Estimated by a model fitted to DFT

ML-predicted r²SCAN+rVV10 predicts that tetragonal CuAu(110) on a tetragonal Sm2O2Te(103) substrate (remark: this method failed a lab check: work of separation) has a work of separation of 1.23 J/m^2. ML-predicted r²SCAN+rVV10 predicts that body-centered cubic niobium(110) on an orthorhombic scandium aluminate (100) substrate (remark: this method failed a lab check: work of separation) has a work of separation of 2.14 J/m^2. ML-predicted r²SCAN+rVV10 gives P-3m1 ZrTe2(0001) on Fm-3m Rb2PtCl6(111) (remark: this method failed a lab check: work of separation) a work of separation of 0.24 J/m^2. ML-predicted r²SCAN+rVV10 gives tetragonal tantalum phosphide (001) on a cubic strontium telluride (100) substrate (remark: this method failed a lab check: work of separation) a work of separation of 1.54 J/m^2. ML-predicted r²SCAN+rVV10 predicts that CsCl-type TbMg(100) on a cubic strontium telluride (100) substrate (remark: this method failed a lab check: work of separation) has a work of separation of 0.91 J/m^2. ML-predicted r²SCAN+rVV10 predicts that orthorhombic Y3Ge4(001) on a B2 NdZn(100) substrate has a work of separation of 2.03 J/m^2. ML-predicted r²SCAN+rVV10 gives hexagonal hafnium(0001) on a tetragonal InGaSb2(100) [zincblende (110)] substrate (remark: this method failed a lab check: work of separation) a work of separation of 2.25 J/m^2. ML-predicted r²SCAN+rVV10 predicts that hexagonal rhenium(10-10) on a wurtzite-stannite Cu2CdSiSe4(010) substrate (remark: this method failed a lab check: work of separation) has a work of separation of 1.71 J/m^2.